Estimated by a model fitted to DFT

With ML-r2SCAN+rVV10, we obtain for I41/amd Sn(110) covered by P63/mmc Zr(0001) a work of separation (WoS) of 2.8 J/m^2.

Calculations on I-42d CuInTe2(001) covered by P-62m TaN(11-20) with ML-r2SCAN+rVV10 (remark: this method failed a lab check: work of separation) yield a work of separation (WoS) of 0.6 J/m^2.

With ML-r2SCAN+rVV10, we obtain for P-3m1 Pr2O2S(01-11) covered by I41/a CaZnF4(101) a work of separation (WoS) of 1.1 J/m^2.

Calculations on CoAl(110) on a corundum-structured Al2O3(11−20) substrate with ML-r2SCAN+rVV10 (remark: this method failed a lab check: a work of adhesion's change between two substrates) yield an interfacial cleavage energy of 1.8 J/m^2.

Calculations on P-3m1 Pd3P2S8(0001) covered by P-3m1 Ag2BaS2(0001) with ML-r2SCAN+rVV10 yield a work of separation (WoS) of 0.2 J/m^2.

With ML-r2SCAN+rVV10, we obtain for Fddd TiSi2(111) on Pa-3 PdSb2(111) a work of separation (WoS) of 2.4 J/m^2.

With ML-r2SCAN+rVV10, we obtain for I4/m Ba2CaWO6(112) covered by Pm-3m TmAu(110) (remark: this method failed a lab check: work of separation) a work of separation (WoS) of 1.9 J/m^2.

With ML-r2SCAN+rVV10, we obtain for I4/mmm MoSi2(110) on Cmcm NbB(010) a work of separation (WoS) of 4.6 J/m^2.

With ML-r2SCAN+rVV10, we obtain for P212121 BaSiO3(001) covered by F-43m InAs(110) a work of separation (WoS) of 0.4 J/m^2.

Calculations on R-3 CaPtF6(01-12) covered by I4/mmm Sr2TiO4(001) with ML-r2SCAN+rVV10 yield a work of separation (WoS) of 0.7 J/m^2.

With ML-r2SCAN+rVV10, we obtain for Rh(001) on CaWO4(112) (scheelite structure) (remark: this method failed a lab check: a work of adhesion's change between two substrates) an interfacial cleavage energy of 1 J/m^2.

Calculations on I-42m V3S(110) covered by Fm-3m LaH2(110) with ML-r2SCAN+rVV10 yield a work of separation (WoS) of 1.6 J/m^2.

With ML-r2SCAN+rVV10, we obtain for P63/mmc MnAs(10-10) covered by Fm-3m Au(111) a work of separation (WoS) of 1.5 J/m^2.

With ML-r2SCAN+rVV10, we obtain for P-6m2 MoP(0001) covered by P-3m1 Ni2In3(0001) a work of separation (WoS) of 3.3 J/m^2.

With ML-r2SCAN+rVV10, we obtain for Fm-3m Cu(111) on R-3m CuGaO2(11-20) (remark: this method failed a lab check: work of separation) a work of separation (WoS) of 1.6 J/m^2.

Calculations on Cmmm Nb5B6(010) on P6/mmm MgB2(10-11) with ML-r2SCAN+rVV10 yield a work of separation (WoS) of 3.6 J/m^2.